Machine-learning estimates, not calculations

At the estimated r2SCAN+rVV10 level, LaMg(110)/CaZrO3(010) (remark: this method failed a lab check: work of separation) shows a work of separation per unit area of 1.4 J/m².
At the estimated r2SCAN+rVV10 level, SrMoO4(101)/Cu2ZnGeSe4(101) shows a work of separation per unit area of 0.63 J/m².
At the estimated r2SCAN+rVV10 level, Fddd TiGe2(010) on Pnnm OsP2(010) (remark: this method failed a lab check: work of separation) shows a work of separation per unit area of 2.43 J/m².
At the estimated r2SCAN+rVV10 level, TiRu(110)/NiSb2(010) shows a work of separation per unit area of 2.6 J/m².
At the estimated r2SCAN+rVV10 level, Hf2Ge(112)/Mo2C(010) shows a work of separation per unit area of 5.06 J/m².
At the estimated r2SCAN+rVV10 level, Ag(111)/cubic perovskite-type KTaO3(110) (remark: this method failed a lab check: a work of adhesion's change between two substrates) shows an interface separation energy of 0.63 J/m².
At the estimated r2SCAN+rVV10 level, Cd(0001)/Ta5N6(0001) shows a work of separation per unit area of 1.88 J/m².
According to estimated r2SCAN+rVV10, cubic ZnS(110)/Sb2S3(101) has a work of separation per unit area of 0.29 J/m².
According to estimated r2SCAN+rVV10, MgAg(100)/BaMg2P2(0001) (remark: this method failed a lab check: work of separation) has a work of separation per unit area of 1.19 J/m².
According to estimated r2SCAN+rVV10, GdNbO4(110)/CdCl2(0001) has a work of separation per unit area of 0.4 J/m².
At the estimated r2SCAN+rVV10 level, W2C(010)/Cu(110) shows a work of separation per unit area of 3.71 J/m².
According to estimated r2SCAN+rVV10, TmMg(100)/RuAl(110) has a work of separation per unit area of 3.44 J/m².
At the estimated r2SCAN+rVV10 level, ScSb(100)/ThN(100) shows a work of separation per unit area of 1.49 J/m².
At the estimated r2SCAN+rVV10 level, FeNi(101)/CuAl2(110) shows a work of separation per unit area of 3.8 J/m².
At the estimated r2SCAN+rVV10 level, Pnma SrV2O6(100) on P-3m1 PtS2(0001) shows a work of separation per unit area of 0.19 J/m².
At the estimated r2SCAN+rVV10 level, Cd(0001)/Bi2O2Se(112) (remark: this method failed a lab check: work of separation) shows a work of separation per unit area of 0.68 J/m².